Surrogate-model predictions

Formula  Method  Remark  Work of separation per unit area [J m-2]
MoGe2(101) with a LaSn3(100) overlayer  ML-predicted r²SCAN+rVV10  -  2.16
hexagonal Co(0001) with a ZrB2(11-20) overlayer  ML-predicted r²SCAN+rVV10  -  3.95
ZnO(10-10) with a Cu2MgSiS4(010) overlayer  ML-predicted r²SCAN+rVV10  -  0.64
Na2O(111) with an YZn(111) overlayer  ML-predicted r²SCAN+rVV10  this method failed a lab check: work of separation  1.18